These calculated values have been blurred a little, so none is exact.

The GB segregation free energy obtained with approximate DFT (r2SCAN) for Zr in Ru at 850 K is about -0.55 eV.
Evaluating the GB segregation free energy for B dissolved in Ta at 550 K with approximate DFT (r2SCAN) gives -3.06 eV.
As for P in Pd at 400 K, the GB segregation free energy with approximate DFT (r2SCAN) comes out at about -1.57 eV.
Approximate DFT (r2SCAN) puts the GB segregation free energy for Ti dissolved in Ru at 650 K at -0.24 eV.
Density functional theory with approximate DFT (r2SCAN) puts the GB segregation free energy for Sb dissolved in Ni at 600 K at about -0.6 eV.
With the approximate DFT (r2SCAN) functional, the GB segregation free energy for Si dissolved in Ag at 550 K works out to about -0.59 eV.
Method: approximate DFT (r2SCAN); property: GB segregation free energy; structure: Ru dissolved in Co at 400 K; value: -0.46 eV.
Going by approximate DFT (r2SCAN), the GB segregation free energy for Co dissolved in Rh at 500 K should be about -0.26 eV.
We report the approximate DFT (r2SCAN) GB segregation free energy for P dissolved in Mo at 600 K as about -1.95 eV.
The approximate DFT (r2SCAN) result for the GB segregation free energy of Ir dissolved in W at 600 K is -1.8 eV.
Question: For Ag dissolved in Au at 600 K, what is the GB segregation free energy in approximate DFT (r2SCAN)? Answer: about -0.1 eV.
For Sr dissolved in Ni at 700 K, we find the approximate DFT (r2SCAN) GB segregation free energy to be about -2.35 eV.
Q: What is the approximate DFT (r2SCAN) GB segregation free energy for Ru dissolved in Rh at 550 K? A: about -0.01 eV.
For Fe dissolved in Ni at 600 K, approximate DFT (r2SCAN) gives the GB segregation free energy as about -0.24 eV.
Q: What is the approximate DFT (r2SCAN) GB segregation free energy for Sb dissolved in Co at 650 K? A: -0.9 eV.
In approximate DFT (r2SCAN), the GB segregation free energy associated with Cl dissolved in Cu at 650 K is about -1.1 eV.
With approximate DFT (r2SCAN), the GB segregation free energy for Ni dissolved in Co at 400 K is -0.1 eV.
